Neural-network predictions for known or invented materials (not simulated directly).

When the (110) face of CaCu3Ge2 [Cmmm] is calculated with ML-RPBE, the E_ads of CH3 (RPBE) is 0.73 eV. When the (11-21) face of Au2Mg2Sr [P-3m1] is calculated with ML-RPBE, the E_ads of OH (RPBE) is -1.52 eV. When SSc8 [P-62m] is calculated with ML-r2SCAN, the electrical resistivity at 300 K is 108 uOhm cm. We ran ML-r2SCAN+rVV10 on C16H26Ba4N2O8Pt [P-1] and found that its m_h* is 11.6 m₀. When a film of Ti (0001) on SiO2 (111) (α-cristobalite structure) is calculated with ML-r2SCAN+rVV10 with HSE06 band edges, the n-type Schottky barrier is 3.51 eV. When the (10-12) face of BeMg2N2 [P-3m1] is calculated with ML-r2SCAN, the γ_surf is 1.11 J/m². When the (Hf_W + W_Hf) defect complex in HfO4W [Pnna] (charge: 0) is calculated with ML-r2SCAN, the swap energy ΔE_swap for two nearby atoms is 0.44 eV. When calcium indate [Pnma] is calculated with ML-r2SCAN, the ε_s is 17.4. When β-CuNa2O7P2 is calculated with ML-r2SCAN, the K_0 is 49.9 GPa. We ran ML-r2SCAN+rVV10 on Ag3KTe4Zr [P-43m] and found that its m_h* is 0.66 m₀. We ran ML-r2SCAN+rVV10 on amorphous Ge34In13Te53 (remark: a learned potential made the glass) and found that its modulus of elasticity is 28.6 GPa. When Hf0.48Sr0.28Zr0.24O1.72 glass is calculated with ML-r2SCAN with HSE06's shift (remark: a learned potential made the glass; this method failed a lab check), the predicted Tauc optical gap is 5.41 eV. We ran ML-r2SCAN on KTlSnF6 [P-31c] and found that its conduction-band effective mass is 0.85 m₀. We ran ML-r2SCAN on the (0001) face of Au5Nd5Pb3Sn2 [P6_3/mmc] and found that its γ_surf is 0.92 J/m². We ran ML-r2SCAN with HSE06's shift on amorphous In80Hf10N10 oxide (remark: a learned potential made the glass; this method failed a lab check) and found that its predicted Tauc optical gap is 2.53 eV. When FrHO8P2Zn2 [Cmce] is calculated with ML-r2SCAN (remark: without LO-TO splitting), the highest Γ-point phonon frequency is 2054 1/cm.